Predictions of a model fitted to DFT (not calculations).

orthorhombic Rb₂S₃(110) with a layered antiperovskite Na₄OI₂(001) overlayer
functional: ML-r2SCAN+rVV10 with HSE06 band edges
valence band lineup (film measured from the substrate): -0.84 eV

triclinic Nb₂Al₂Cu₃Se₆O₂₃ (#2)
functional: ML-HSE06
electronic part of the relative permittivity (εel): 3.64

a-SiO₂/(Ta,Rb)Ox/a-HfO₂ (Ta:Rb = 75:25 in the interlayer)
functional: ML-r²SCAN
remark: a learned potential made the glass; this method failed a lab check; the HfO2 is largely crystalline
ΔVth: -0.809 V

YSn₃/InP(001) contact
functional: ML-r2SCAN with HSE06 band edges
remark: this method failed a lab check
n-type Schottky barrier: 0.05 eV

a-La₂O₃-TiO₂-WO₃-GeO₂ (molar ratio 30.7:27.5:22.2:19.6)
functional: ML-r2SCAN+rVV10
remark: a learned potential made the glass
density: 5.76 g cm⁻³

monoclinic Co₂Al₉(101)/tetragonal CaMoO₄(101)
functional: ML-r2SCAN+rVV10 with HSE06 band edges
remark: this method failed a lab check
n-type Schottky barrier: 0.37 eV

cubic Ni₂ScVO₆ (#225)
functional: ML-r²SCAN
electron band mass: 2.09 m_e

orthorhombic SrInGe₂ (#59), (001) facet
functional: ML-BEEF-vdW, on RPBE's structures
E_ads of CH₃ (BEEF-vdW): 0.71 eV

orthorhombic Ca₂Y₂Sc₄SeS₇ (#25)
functional: ML-r²SCAN
predicted energy gap: 0.00 eV

a-Si₀.₈₈Ta₀.₁₂O₁.₁₂N₀.₆₃
functional: ML-r²SCAN
remark: a learned potential made the glass
ΔEf: -2.12 eV per atom

IrTe₂ contact to 1L GaS
functional: ML-r2SCAN+rVV10
unrelaxed separation energy per unit area: 0.24 J/m^2

RbCaBiBr6 (P21)
functional: ML-HSE06
predicted energy gap: 4.37 eV